# Predictions of a model fitted to DFT for real and hypothetical materials (not simulated directly)

Calculations on the interface between crystalline W3YN4 and a-Al2O3, interfacial oxygen 2 nm⁻² with ML-r2SCAN (remark: a learned potential made the glass; this method failed a lab check) yield an effective work function of 4.20 eV.
Calculations on LiNdO2 (P21/c) with ML-r2SCAN yield an electronic contribution to the dielectric constant from r2SCAN of 4.10.